All results below come from a machine-learned surrogate that estimates what the named method would give; none is a calculation or measurement. Some random noise has been added.

The surrogate DFT (r2SCAN) number for the work of separation (relaxed separated slabs minus the joined interface, per unit area, with the impurity on its preferred side) of Zn(0001) on Ti-terminated Ti₅Si₃(101̄1) with O at 9.8 atoms per nm² where the two meet (remark: not checked against measurements) is about 0.37 J/m².
For interstitial B at the interface of Si(001) with an overlayer of a-Mg₀.₈Al₀.₂O₁.₁ (remark: an idealized interface; a learned potential made the glass), surrogate DFT (r2SCAN) gives the solute segregation energy (energy with the dopant at its preferred interface site less that with it in the semiconductor) as -1.2 eV.
Surrogate hybrid DFT (HSE06) predicts the E_b for neutral defects (isolated defects minus complex) for a vacancy of Ge next to interstitial Cu in zinc-blende SiGe (F-43m, an ordered alloy) to be 2.90 eV.
System: a defect pair of a Be-for-Al substitution and a Re-for-La substitution in rhombohedral lanthanum aluminum oxide; functional: surrogate hybrid DFT (HSE06); association energy (neutral pair from neutral constituents, > 0 is attractive): 1.4 eV.
Modelling the Mg(B)-v(N) associate in h-BN with surrogate hybrid DFT (HSE06), one finds that the binding energy (positive if they attract) (between neutral defects) is 5.5 eV.
Going by surrogate DFT (r2SCAN), the segregation energy (best interface site versus semiconductor bulk, negative values favour pile-up) for the Se_Si substitutional defect at the interface of SiGe(001) with an overlayer of Li (bcc) (remark: an idealized interface) should be -2.8 eV.
The bulk-to-interface segregation energy obtained with surrogate DFT (r2SCAN) for the Sb (arsenic type)/Ge(110) interface with one vanadium atom in an interstitial position (remark: an idealized interface) is -0.80 eV.
Surrogate DFT (r2SCAN) work of separation for the Bi(0001)/MoN-terminated MoN(112̄0) boundary decorated with 4.5 atoms/nm² of F (remark: not checked against measurements): 0.26 J/m².
When the Al(111)/HfSi₂(101) stack with 1.1e15 Mn atoms per square centimetre between the layers (remark: this method has passed no lab check, and failed one on pairs that react) is treated with surrogate r2SCAN+rVV10, the relaxed separation work is about 4.61 J/m².
Turning to the S-S pair (S_{O}–S_{i}) in zircon (ZrSiO4), the surrogate hybrid DFT (HSE06) complex binding energy (isolated defects minus complex) for neutral pair from neutral constituents amounts to 0.9 eV.
